Machine-learning estimates, not calculations

- monoclinic HfO2 (P21/c), interstitial Fe next to interstitial vanadium (V, which isn't a vacancy): surrogate HSE06 (remark: shallow levels aren't counted) transition level (4+/5+) above Ev 1.8 eV
- monoclinic ZrO2, Ge on Zr's site next to Si on Zr's site: surrogate HSE06 binding energy of the complex formed via Ge_Zr(0) + Si_Zr(0) → Ge_Zr–Si_Zr(0) 0.61 eV
- bixbyite Y2O3, Sc on Y's site next to interstitial O: ML-predicted HSE06 binding energy with pair and constituents neutral 0.21 eV
- hexagonal La2O3 (P-3m1), one Ge atom in place of a host La atom immediately neighbouring the K interstitial: ML-estimated HSE06 (remark: shallow levels aren't counted) ε(+2/0) referenced to the valence band edge 3.31 eV
- quartz-type GeO2, Se at an O site beside N at an O site: ML-predicted HSE06 (remark: shallow levels aren't counted) position of the +3/+2 level above the VBM 0.56 eV
- Hf0.5Zr0.5O2 in hafnia's polar orthorhombic form, with Hf and Zr in alternate (001) planes, complex of C in place of one Zr atom and an extra, interstitial K atom: ML-predicted HSE06 (remark: shallow levels aren't counted) +1/-1 charge-state transition energy above the VBM 4.16 eV
- ZB GaAs, F occupying one As site next to a single S atom replacing As: surrogate HSE06 fixed-charge binding energy (q = +3) -0.31 eV
- CaF2 (Fm-3m), vacancy-mediated S diffusion, fluorite-type, on F's site, paired with a vacancy of F, charge 0: surrogate r2SCAN migration energy 1.55 eV
- SiGe, ordered as zinc blende (the real alloy is random), As_Si-Na_i pair: ML-predicted HSE06 binding energy (positive if they attract) (Fermi level at the conduction band's bottom) 0.16 eV
- wurtzite AlN (P63mc), nearest-neighbour configuration of substitutional S on the N site and the Br_N substitutional defect: ML-estimated HSE06 (remark: shallow levels aren't counted) transition level above valence band (+1/0) 5.18 eV
- 4H-SiC, complex of Pd replacing a Si atom and a S atom occupying a C site: ML-HSE06 (remark: shallow levels aren't counted) transition level for 0/-1 relative to the VBM 3.11 eV
- TiO2 (I41/amd), Mo_int in charge state +6, anatase: ML-HSE06 migration energy 2.29 eV
- α-Al2O3 (R-3c), La_Al substitution beside In at an Al site: ML-predicted HSE06 (remark: shallow levels aren't counted) 0/-2 level, VBM-referenced 7.54 eV
- HfSiO4 (I41/amd), Sn_Hf-Zn_Si pair: ML-HSE06 (remark: shallow levels aren't counted) -2/-4 ionization level above the VBM 5.94 eV
- β-Ga2O3, Mo on Ga's site next to interstitial Ni: ML-estimated HSE06 binding energy of the pair in charge state 0 0.36 eV
- YOF, W atom at an interstitial site in charge state +3, rhombohedral: surrogate r2SCAN migration barrier 2.01 eV
- SnO2, +2 state of Cd_i, rutile: estimated HSE06 migration barrier 0.17 eV
- MgO (Fm-3m), Fe_i in the +3 charge state, rock-salt: ML-predicted HSE06 migration enthalpy 0.88 eV
- rhombohedral LaAlO3, As on the O sublattice and Sr on the La sublattice side by side: ML-HSE06 (remark: shallow levels aren't counted) +4/+2 ionization level above the VBM 1.36 eV
- InP (F-43m), Au on interstitial sites in the +1 charge state, zinc-blende: estimated HSE06 long-range migration barrier 0.66 eV
- Si (Fd-3m), tin migration by the interstitial mechanism, diamond-cubic, charge +1: ML-HSE06 migration barrier 1.14 eV
- TiSi2 (Fddd), vacancy-mediated Sr diffusion, C54, on Si's site, paired with a vacancy of Si: ML-estimated r2SCAN migration energy 1.74 eV
- alpha-SnO, Cl at a site normally held by O directly beside a single Cd atom replacing Sn: estimated HSE06 binding energy for E_F pinned at mid-gap 0.5 eV
- α-quartz SiO2 (P3221), nearest-neighbour pair of a single B atom replacing Si and an interstitial Cu atom: estimated HSE06 pair binding energy (B_Si(-1) + Cu_i(-1) → B_Si–Cu_i(-2)) -0.35 eV
- diamond, mobile interstitial W in the +2 charge state: ML-r2SCAN activation energy for migration 3.94 eV
- zinc-blende ZnTe, nearest-neighbor pair of a V_Zn vacancy and Na substituting for Zn: surrogate HSE06 complex binding energy with E_F at the conduction band's bottom -0.47 eV
- bulk hexagonal BN, Fe-on-B substitution immediately neighbouring Re at a site normally held by B: ML-HSE06 (remark: shallow levels aren't counted) transition level above valence band (+1/0) 3.01 eV
- cubic ZnS, Y at a site normally held by Zn directly beside Y at a site normally held by Zn: estimated HSE06 binding energy of the neutral pair 0.89 eV
- wurtzite BeO, substitutional Cu on the Be sublattice next to Ge replacing a Be atom: ML-HSE06 binding energy (positive if they attract) (Fermi level at the conduction band's bottom) -0.69 eV
- wurtzite GaN (P63mc), Ga_i interstitial beside a Ge atom occupying a Ga site: ML-estimated HSE06 energy lowering upon pairing, Ge_Ga(+1) + Ga_i(+3) → Ge_Ga–Ga_i(+4) -1.53 eV
- fluorite CeO2, Co interstitial paired with an interstitial Na atom at nearest-neighbour distance: ML-estimated HSE06 binding energy (positive if they attract) (between neutral defects) 0.5 eV